Estimated by a model fitted to DFT

[ML-HSE06] rutile TiO2 [P42/mnm], N on O's site next to interstitial Ni: association energy for N_O(+6) + Ni_i(+2) → N_O–Ni_i(+8) = -0.46 eV
[ML-estimated HSE06] monoclinic ZrO2 [P21/c], complex of Ag at a Zr site and a C_i interstitial: binding energy of the complex formed via Ag_Zr(-1) + C_i(+4) → Ag_Zr–C_i(+3) = 1.9 eV
[ML-HSE06] fluorite CaF2, C_Ca-C_Ca complex: binding energy (positive if they attract) (C_Ca(-2) + C_Ca(-2) → C_Ca–C_Ca(-4)) = 3.29 eV
[estimated HSE06] SiGe, ordered as zinc blende (the real alloy is random), As on the Ge sublattice paired with B substituting for Ge at nearest-neighbour distance: binding energy (positive if they attract) (Fermi level at the valence band's top) = 0.24 eV
[surrogate HSE06] diamond cubic Si [Fd-3m], palladium atom occupying a silicon site beside a N_Si substitution: equilibrium binding energy at the valence band's top = 1.09 eV
[ML-estimated HSE06] θ-Al2O3, nearest-neighbour configuration of a single N atom replacing O and the Li_Al substitutional defect: binding energy (attraction positive) for Li_Al(+1) + N_O(+2) → Li_Al–N_O(+3) = 4.58 eV
[ML-estimated HSE06] MgO [Fm-3m], Hf_Mg-Mg_i pair: pair binding energy at total charge +2 = 0.46 eV
[estimated HSE06] 4H-SiC, O at a site normally held by C with a single Sc atom replacing Si as its nearest neighbour: pair binding energy for a Fermi level at mid-gap = 2.41 eV
[estimated HSE06] polar orthorhombic HfO2, nearest-neighbor pair of a Ta_Hf substitution and S in place of one O atom: complex binding energy for total charge +7 = -0.74 eV
[ML-HSE06] germanium, complex of a single Li interstitial and an interstitial H atom at nearest-neighbour separation: defect-pair binding energy for H_i(-1) + Li_i(+1) → H_i–Li_i(0) = 0.92 eV
[ML-HSE06] HfZrO4 [Pc], Ca_Zr-Hf_Zr complex, an ordered alloy: binding energy (positive if they attract) (Ca_Zr(-2) + Hf_Zr(0) → Ca_Zr–Hf_Zr(-2)) = 0.05 eV
[ML-HSE06] 2H-AlN, Sb on Al's site next to a vacancy of N: pair binding energy at total charge -3 = 3.76 eV
[ML-HSE06] α-quartz SiO2 [P3221], interstitial F atom adjacent to a single K atom replacing Si: complex binding energy for total charge 0 = 2.99 eV
[ML-HSE06] bixbyite In2O3, Te substituting for O paired with an extra, interstitial Be atom: binding energy when E_F lies at the host's own trapped hole's level = -2.68 eV
[surrogate HSE06] cubic BN, nearest-neighbor pair of a sodium atom at an interstitial site and a sulfur atom occupying a nitrogen site: equilibrium binding energy at the valence band's top = -0.95 eV
[ML-predicted HSE06] hafnon, HfSiO4, fluorine at an oxygen site paired with a Zr_Hf substitution: binding energy (attraction positive) for F_O(-1) + Zr_Hf(-1) → F_O–Zr_Hf(-2) = 0 eV